Q: What does ML-r²SCAN give for RaY2Si2S7F2 (P-1)?
A: The cohesive energy is 5.16 eV atom⁻¹.